Learned estimates of DFT results for materials that may not exist:

Within ML-r2SCAN meta-GGA, BePt (P4/mmm, tetragonal) is found to have a formation energy of -0.73 eV/atom.